Estimated by a model fitted to DFT

estimated HSE06 predicts that B on Hf's site next to interstitial H in monoclinic HfO2 (P21/c) has a binding energy of the complex for (B_Hf–H_i) (q = 0) formed from B_Hf (q = -1) + H_i (q = +1) (energy released on pairing) of 1.39 eV.
ML-estimated HSE06 gives Cl at an interstitial site next to an O substitutional on C in 4H-CSi (remark: shallow levels aren't counted) a charge-state transition level (1+/1-) referenced to the VBM of 2.94 eV.